Surrogate-model predictions:

compound, space group, system, theory, average surface stress (f_xx + f_yy)/2 (positive in tension) [N/m]
(10-1)-oriented AsNiS3 surface, P21/c, -, ML-r2SCAN, 0.41
(01-11)-oriented Pt2Ga3 surface, P-3m1, -, ML-r2SCAN, 1.66
(101)-oriented Lu2CuO4 surface, I4/mmm, -, ML-r2SCAN, 1.67
(100)-oriented Ti4VC5 surface, I4/m, -, ML-r2SCAN, 2.72
(10-14)-oriented V2PdN surface, R-3m, -, ML-r2SCAN, 2.02
Dy4Ta4SiB3C4, Imma, (110) surface, ML-r2SCAN, 1.43
AlMg4Os2H13, P63/mmc, (10-11) surface, ML-r2SCAN, 0.30
(01-12)-oriented SbAs3 surface, R3m, -, ML-r2SCAN+rVV10, 0.53
(100)-oriented Bi4Sb3As surface, P-43m, -, ML-r2SCAN+rVV10, 0.53
(10-14)-oriented SrIn2As2 surface, R-3m, -, ML-r2SCAN+rVV10, 0.31
(0001)-oriented RhBr4 surface, P3121, -, ML-r2SCAN, 0.02
(100)-oriented Cs5USe5 surface, C2/m, -, ML-r2SCAN+rVV10, 0.22
(001)-oriented Pu3SrN surface, Cmcm, -, ML-r2SCAN, 0.53
(0001)-oriented CoSn(FeO3)2 surface, R-3, -, ML-r2SCAN+U, -2.14
(001)-oriented NiSn2O4 surface, I41/amd, -, ML-r2SCAN, 0.97
(-111)-oriented SrSm6O4(PO4)4 surface, P-1, -, ML-r2SCAN, 1.48